Estimated by a model fitted to DFT

The Va_Zr–Sr_Zr pair in monoclinic ordered Hf0.5Zr0.5O2 in #7 (compositionally ordered alloy) was studied in surrogate HSE06 (remark: shallow levels aren't counted), where its ε(-4/-6) − Ev equals 2.51 eV.

The N_i–Hf_O pair in monoclinic HfO2 in #14 was studied in estimated HSE06 (remark: shallow levels aren't counted), where its ε(+8/+7) − Ev equals 0.8 eV.

Within surrogate HSE06, the N_i–Nb_Zr pair in monoclinic ZrO2 (remark: shallow levels aren't counted) is found to have an ε(+2/0) − Ev of 2.28 eV.

The Pt_Si–F_C pair in 4H-SiC was studied in ML-estimated HSE06 (remark: shallow levels aren't counted), where its ε(-1/-2) − Ev equals 2.92 eV.

Within ML-HSE06, the Fe_i–Ga_O pair in A-La2O3 (remark: shallow levels aren't counted) is found to have an ε(+7/+5) − Ev of 1.77 eV.

Within ML-predicted HSE06, the Ni_C–Lu_C pair in cubic C in #227 (remark: shallow levels aren't counted) is found to have an ε(+1/0) − Ev of 2.13 eV.

Within ML-estimated HSE06, the Mn_i–F_i pair in Si (remark: shallow levels aren't counted) is found to have an ε(+1/0) − Ev of 0.61 eV.

The Sc_Si–C_N pair in β-Si3N4 was studied in estimated HSE06 (remark: shallow levels aren't counted), where its ε(+3/+2) − Ev equals 0.05 eV.

Within surrogate HSE06, Lu on Sc's site next to interstitial Na in cubic Sc2O3 in Ia-3 (remark: shallow levels aren't counted) is found to have an ε(+1/-1) − Ev of 5.44 eV.

The Mo_In–Ga_In pair in InP was studied in estimated HSE06 (remark: shallow levels aren't counted), where its ε(+2/+1) − Ev equals 0.5 eV.

The Y_W–Y_W pair in 2H-WS2 in #194 was studied in ML-estimated HSE06 (remark: shallow levels aren't counted), where its ε(-2/-3) − Ev equals 1.29 eV.

O on Al's site next to P on O's site in α-Al2O3 in R-3c was studied in surrogate HSE06 (remark: shallow levels aren't counted), where its ε(+2/0) − Ev equals 2.86 eV.

Within ML-HSE06, As on N's site next to interstitial Cl in Si2N2O in Cmc21 (remark: shallow levels aren't counted) is found to have an ε(0/-1) − Ev of 2.78 eV.

Within ML-HSE06, the K_i–Ca_Si pair in α-quartz SiO2 (remark: shallow levels aren't counted) is found to have an ε(0/-1) − Ev of 2.28 eV.

The Sn_Y–Mg_Y pair in bixbyite Y2O3 was studied in ML-predicted HSE06 (remark: shallow levels aren't counted), where its ε(-2/-3) − Ev equals 5.64 eV.

Within ML-HSE06, Be on Ga's site next to Sc on Ga's site in beta-Ga2O3 in C2/m (remark: shallow levels aren't counted) is found to have an ε(0/-1) − Ev of 1.17 eV.

As on O's site next to a vacancy of O in MgO in Fm-3m was studied in surrogate HSE06 (remark: shallow levels aren't counted), where its ε(+4/+3) − Ev equals 0.45 eV.

C on As's site next to Mn on Ga's site in zinc-blende GaAs in F-43m was studied in ML-estimated HSE06 (remark: shallow levels aren't counted), where its ε(-1/-2) − Ev equals 0.75 eV.

Within estimated HSE06, the Si_Al–Lu_Al pair in rhombohedral perovskite LaAlO3 (remark: shallow levels aren't counted) is found to have an ε(+2/+1) − Ev of 0.21 eV.

Within ML-predicted HSE06, Zr on Sn's site next to interstitial N in rutile SnO2 in P42/mnm (remark: shallow levels aren't counted) is found to have an ε(+2/+1) − Ev of 1.27 eV.

The N_i–Cu_Zn pair in ZnO was studied in estimated HSE06 (remark: shallow levels aren't counted), where its ε(+2/+1) − Ev equals 0.57 eV.

The Y_Be–K_Be pair in bromellite (BeO) was studied in ML-HSE06 (remark: shallow levels aren't counted), where its ε(+1/0) − Ev equals 1.69 eV.

Within ML-HSE06, the K_Ga–Ga_N pair in GaN (remark: shallow levels aren't counted) is found to have an ε(+4/+3) − Ev of 0.61 eV.

Within surrogate HSE06, the Sc_Al–Be_Al pair in AlN (remark: shallow levels aren't counted) is found to have an ε(0/-1) − Ev of 1.04 eV.

Within ML-HSE06, the Sb_Ti–P_Ti pair in anatase (TiO2) (remark: shallow levels aren't counted) is found to have an ε(+2/0) − Ev of 3.55 eV.

The H_i–Va_As pair in AlAs was studied in ML-HSE06 (remark: shallow levels aren't counted), where its ε(+2/0) − Ev equals 0.83 eV.